Calculated results with some random noise added

## rutile SnO2, In on the Sn site neighboring In on the Sn site
approximate DFT-HSE06 results
charge-state transition level (0/-) referenced to the VBM: 0.59 eV

## wurtzite AlN (space group P63mc), B on Al's site next to Mg on Al's site
approximate DFT-HSE06 results
E_b for (B_Al-Mg_Al)^+ formed from B_Al^+ + Mg_Al^0 (positive means attraction): 0.36 eV

## hexagonal La2O3, Ge on the La site neighboring Si on the La site
approximate DFT-HSE06 results
charge-state transition level (2+/0) under the CBM: 2.21 eV

## rhombohedral LaAlO3, F hopping between interstitial positions, q=-1
approximate DFT-r2SCAN results
E_m (3D): 0.55 eV

## 2H-MoS2 (space group P63/mmc), C on the S site neighboring Ti on the Mo site
approximate DFT-HSE06 results
E_b for (C_S-Ti_Mo)^2- formed from C_S^0 + Ti_Mo^2- (positive means attraction): -0.11 eV

## zinc blende GaP, vacancy-mediated Sn diffusion on the Ga sublattice, q=-2
approximate DFT-r2SCAN results
E_m (3D): 1.87 eV

## alpha-GaN, As on the N site neighboring Ge on the Ga site
approximate DFT-HSE06 results
E_b for neutral defects (positive means attraction): 0.12 eV

## polar orthorhombic HfO2 (space group Pca21), La on the Hf site neighboring Mg on the Hf site
approximate DFT-HSE06 results
charge-state transition level (-/3-) referenced to the VBM: 2 eV

## alpha-Al2O3, F on the O site neighboring Ge on the Al site
approximate DFT-HSE06 results
E_b for (F_O-Ge_Al)^2+ formed from F_O^+ + Ge_Al^+ (positive means attraction): -0.53 eV

## zinc blende ZnSe, Li on the Zn site neighboring N on the Se site
approximate DFT-HSE06 results
E_b for (Li_Zn-N_Se)^- formed from Li_Zn^- + N_Se^- + h⁺ (positive means attraction): 0.51 eV

## β-Si3N4 (space group P63/m), Si on N's site next to Si on N's site
approximate DFT-HSE06 results
charge-state transition level (2+/0) referenced to the VBM: 0.91 eV

## monoclinic Ga2O3, Li on the Ga site neighboring S on the O site
approximate DFT-HSE06 results
remark: Li_Ga–S_O(+4) has rearranged away from the named sites
charge-state transition level (4+/2+) referenced to the VBM: 2.13 eV